| crystal | symmetry | system | theory | energy of formation [eV] |
|---|---|---|---|---|
| terbium selenide (Tb$_4$Se$_5$) | I4/m | neutral vacancy on the selenium sublattice, μ_Se at the Se-rich limit | ML-r²SCAN | 4.7 |
| ruthenium aluminum oxide (Ru$_{34}$AlO$_2$) | R-3m | neutral vacancy on the oxygen sublattice, μ_O at the O-rich limit | ML-r²SCAN | 2.6 |
| YMn3GaSn6Au | Pnma | neutral Ga vacancy, Ga-rich | ML-r²SCAN | 0.7 |
| LiVH$_4$P$_4$O$_{14}$ | P-1 | neutral vacancy on the oxygen sublattice, μ_O at the O-rich limit | ML-r²SCAN | 3.8 |